Machine-learning estimates, not calculations

| crystal | method | remark | work of separation [J/m²] |
|---|---|---|---|
| orthorhombic IrSi(011) on top of trigonal BaMg2As2(10-11) | surrogate r2SCAN+rVV10 | this method failed a lab check: work of separation | 1.5 |
| cubic TiW(100) [bcc (100)] on top of hexagonal Zn(0001) | surrogate r2SCAN+rVV10 | - | 3 |
| orthorhombic KCuO2(110) on top of rhombohedral RbTmO2(10-14) | surrogate r2SCAN+rVV10 | - | 0.6 |
| hexagonal WC(10-11) on top of monoclinic HfSe3(001) | surrogate r2SCAN+rVV10 | this method failed a lab check: work of separation | 2.2 |
| TiAl(101) on GeO2(101) (rutile structure) | surrogate r2SCAN+rVV10 | this method failed a lab check: a work of adhesion's change between two substrates | 5 |
| hexagonal Mg(10-11) on top of trigonal BaMg2Bi2(10-11) | surrogate r2SCAN+rVV10 | this method failed a lab check: work of separation | 0.7 |
| hexagonal ZrB2(11-20) on top of palmierite-type Sr3V2O8(01-12) | surrogate r2SCAN+rVV10 | this method failed a lab check: work of separation | 2 |
| cubic YP(100) on top of orthorhombic Sb2S3(100) | surrogate r2SCAN+rVV10 | this method failed a lab check: work of separation | 0.4 |
| Pnma IrGe(001) on Imm2 Cu2GeTe3(121) | surrogate r2SCAN+rVV10 | - | 1.4 |
| cubic HfN(100) on top of monoclinic Ba2ZnO3(001) | surrogate r2SCAN+rVV10 | this method failed a lab check: work of separation | 1.6 |
| orthorhombic MoGe2(100) on top of tetragonal HfH2(101) | surrogate r2SCAN+rVV10 | - | 2.7 |
| rhombohedral B6P(10-11) on top of cubic ZnTe(110) | surrogate r2SCAN+rVV10 | - | 1.4 |
| α-CaF2(110) on top of rhombohedral NaScO2(0001) | surrogate r2SCAN+rVV10 | - | 1.1 |
| rhombohedral Zr3O(10-11) on top of orthorhombic Ni2Si(001) | surrogate r2SCAN+rVV10 | - | 4.1 |
| P63/mmc ScTe(10-13) on R-3m GaGeTe(0001) | surrogate r2SCAN+rVV10 | this method failed a lab check: work of separation | 0.7 |
| Ca(001)/Li-terminated γ-LiAlO2-type LiAlO2(101) stack | surrogate r2SCAN+rVV10 | this method failed a lab check: a work of adhesion's change between two substrates | 0.7 |
| P63/mmc CuS(0001) on C2/m Sc2Si2O7(110) | surrogate r2SCAN+rVV10 | this method failed a lab check: work of separation | 0.6 |
| cubic Fe4N(111) on top of tetragonal CoSn2(100) | surrogate r2SCAN+rVV10 | - | 2.6 |
| tetragonal BaNb4O6(001) on top of cubic RuS2(100) | surrogate r2SCAN+rVV10 | this method failed a lab check: work of separation | 1.4 |
| cubic NiMnSb(100) on top of orthorhombic YSi(111) | surrogate r2SCAN+rVV10 | - | 2.5 |
| ζ-Fe2N-type W2C(010) on top of cubic ZrO2(110) | surrogate r2SCAN+rVV10 | this method failed a lab check: work of separation | 2.7 |
| Fm-3m NdSe(100) on Fmmm Rb2P3(001) | surrogate r2SCAN+rVV10 | this method failed a lab check: work of separation | 0.3 |
| face-centered cubic Th(111) on top of cubic ScS(100) | surrogate r2SCAN+rVV10 | - | 1.4 |
| inverse perovskite Ti3AlN(111) on top of hexagonal TaS2(0001) | surrogate r2SCAN+rVV10 | - | 2.7 |
| P42/mnm MgF2(100) on Fm-3m SrSe(100) | surrogate r2SCAN+rVV10 | - | 0.7 |
| orthorhombic ZnSiN2(120) on top of γ-Li3PO4(100) | surrogate r2SCAN+rVV10 | - | 2 |
| bct In(001) on top of orthorhombic V6Si5(010) | surrogate r2SCAN+rVV10 | - | 2.2 |
| rhombohedral InSe(0001) on top of cubic CaS(100) | surrogate r2SCAN+rVV10 | - | 0.3 |
| I4/mmm In(110) on R-3m Bi(01-12) | surrogate r2SCAN+rVV10 | - | 0.8 |
| I41/amd Sn(101) on P-6m2 ZrTe(10-10) | surrogate r2SCAN+rVV10 | - | 0.5 |
| I41/amd Sn(110) on C2/m BaBiO3(10-1) | surrogate r2SCAN+rVV10 | this method failed a lab check: work of separation | 1.8 |
| C2/m CuAl(10-1) on P-3m1 BaMg2Sb2(0001) | surrogate r2SCAN+rVV10 | this method failed a lab check: work of separation | 1.6 |